Approximate values from a learned model for possibly hypothetical materials.

crystal & symmetry & theory & onset of direct absorption at 1 per μm [eV] \\
\hline
orthorhombic Nb2SiSe10 & No. 18 & ML-r2SCAN+rVV10 shifted to the HSE06 gap & 1.63 \\
beta-bismuth fluoride & - & ML-r2SCAN shifted to the HSE06 gap & 6.39 \\
Ag5Tl2F12 & C2/m & ML-r2SCAN shifted to the HSE06 gap & 1.40 \\
rhombohedral calcium scandium tantalum oxide Ca4ScTa3O13 & No. 160 & ML-r2SCAN shifted to the HSE06 gap & 5.06 \\
tetragonal Fr3Ce2Hg4AuF22 & No. 96 & ML-r2SCAN shifted to the HSE06 gap & 3.50 \\
monoclinic Rb3BiB2Se6 & No. 12 & ML-r2SCAN shifted to the HSE06 gap+SOC & 2.34 \\
monoclinic calcium titanium fluoride CaTi2F10 & No. 5 & ML-r2SCAN shifted to the HSE06 gap & 6.68 \\
monoclinic barium tin plutonium oxide Ba2SnPuO6 & No. 12 & ML-r2SCAN shifted to the HSE06 gap & 3.28 \\
trigonal rubidium iron neptunium oxide RbFeNpO6 & No. 149 & ML-r2SCAN shifted to the HSE06 gap & 2.50 \\
BaLa4C3O13 & P63 & ML-r2SCAN shifted to the HSE06 gap & 6.39 \\
monoclinic P20H18SiBi & No. 4 & ML-r2SCAN+rVV10 shifted to the HSE06 gap & 2.00 \\
rhombohedral TlAl(FeO3)2 & No. 148 & ML-r2SCAN shifted to the HSE06 gap & 3.09 \\